However they are worded, all statements below give machine-learned estimates of the named method's results, not calculations or measurements. Some random noise has been added.

ML-estimated HSE06 predicts the neutral-pair binding energy (positive when the pair is more stable than its separate neutral parts) for SiGe, ordered as zinc blende (the real alloy is random) with substitutional Li on the Ge site sitting right next to the Ag_Si substitutional defect to be 1.7 eV.
For the nearest-neighbour pair of Na substituting for Mo and a single Ta atom replacing Mo in monolayer MoS2 (remark: all defects neutral), the binding energy at the ML-estimated HSE06 level of theory is 0.5 eV.
For the interface between Fe(110) and HfC(001) (rock salt structure) containing 8.0 B atoms per square nanometre (remark: not checked against measurements), ML-estimated r2SCAN gives the relaxed work of separation as 3.4 J/m2.
Estimated interstitial trapping energy (energy before capture minus energy after, neutral charge states throughout) for an interstitial Ta atom added to a vacancy with four N on neighbouring lattice sites in Ge (Fd-3m) (ML-estimated HSE06): 3.87 eV.
When the first-neighbour pair formed by interstitial Hf and Nb occupying one Zn site in zinc-blende ZnTe (remark: all defects neutral) is treated with ML-estimated HSE06, the defect-defect binding energy is 1.94 eV.
This section concerns a single Mg atom replacing Si at the interface of LaGe on Si(110) (remark: an idealized interface), whose bulk-to-interface transfer energy (dopant energy at the best interface site minus that in the semiconductor) in ML-estimated r2SCAN is -3.0 eV.
For a substitutional Ba atom paired with the Ni_i defect at nearest-neighbour distance in silicon, the association energy (energy released on pairing, with all species neutral) expected from ML-estimated HSE06 is 2.23 eV.
Checked the ML-estimated r2SCAN solute segregation energy (energy with the dopant at its preferred interface site less that with it in the semiconductor) for N occupying one Si site at the amorphous Hf2La2O7/Si(001) interface (remark: an idealized interface; a learned potential made the glass) and got -1.51 eV.
ML-estimated r2SCAN relaxed film-substrate work of separation for the interface between Ag(111) and ZrO2(001) (tetragonal zirconia structure) containing an amount of N equivalent to 0.39 ML (remark: not checked against measurements): 0.04 J/m2.
Going by ML-estimated r2SCAN+rVV10, the work of separation for the interface between Ag(111) and matlockite-type LaOBr(001) containing 2.9 atoms of H per square nanometre (remark: this method failed a lab check: a work of adhesion's change between two substrates) should be 0.36 J/m2.
Method: ML-estimated HSE06; property: overall cluster binding energy (all species neutral, positive when more stable than the fully separated parts); structure: the vacancy-dopant cluster SeAl3V in silicon; value: 6.26 eV.
